# ML estimates for possibly hypothetical materials (not calculations)

Calculations on the ScAlN2 (110) [Pmc21] [wurtzite (10-10)]/InP (110) [F-43m] heterointerface with ML-r2SCAN+rVV10 with HSE06 band edges yield a valence offset (film less substrate) of -1.2 eV.
Calculations on the MoO3 (100) [Pnma]/Ba2TiO4 (001) [P21/c] heterointerface with ML-r2SCAN+rVV10 with HSE06 band edges yield a valence offset (film less substrate) of -2.2 eV.
With ML-r2SCAN+rVV10 with HSE06 band edges, we obtain for F-43m YNiBi(100) on I41/amd TiO2(101) a valence offset (film less substrate) of 3.7 eV.
With ML-r2SCAN+rVV10 with HSE06 band edges, we obtain for the Pr2O2S (01-11) [P-3m1]/Cu2HgSiTe4 (001) [I-42m] heterointerface (remark: 4f levels left out) a valence offset (film less substrate) of -1.7 eV.
With ML-r2SCAN+rVV10 with HSE06 band edges, we obtain for the Zn2SnO4 (010) [Imma] [spinel (110)]/Si (110) [Fd-3m] heterointerface, fit 4 a valence offset (film less substrate) of -2.3 eV.
Calculations on Pnma Ca3AsN(100) on I-42d AgInTe2(001) with ML-r2SCAN+rVV10 with HSE06 band edges yield a valence offset (film less substrate) of 0.2 eV.
With ML-r2SCAN+rVV10 with HSE06 band edges, we obtain for P4/nmm BaHfN2(001) on R-3m BaGeF6(11-20) a valence offset (film less substrate) of 7.0 eV.
With ML-r2SCAN+rVV10 with HSE06 band edges, we obtain for the KH (100) [Fm-3m]/In2Ge2O7 (110) [C2/m] heterointerface, fit 2 a valence offset (film less substrate) of 1.8 eV.
Calculations on the MgWO4 (11-1) [P2/c]/BaAgP (10-10) [P63/mmc] heterointerface with ML-r2SCAN+rVV10 with HSE06 band edges yield a valence offset (film less substrate) of -4.5 eV.
Calculations on the Sr3P2O8 (0001) [R-3m]/ZnGa2O4 (111) [Fd-3m] heterointerface, fit 3 with ML-r2SCAN+rVV10 with HSE06 band edges yield a valence offset (film less substrate) of -0.9 eV.
With ML-r2SCAN+rVV10 with HSE06 band edges, we obtain for the LaNbO4 (110) [C2/c]/GeTe (11-20) [R3m] heterointerface a valence offset (film less substrate) of -2.4 eV.
Calculations on F-43m ZnS(100) on Pnma TcP3(100) with ML-r2SCAN+rVV10 with HSE06 band edges yield a valence offset (film less substrate) of -1.0 eV.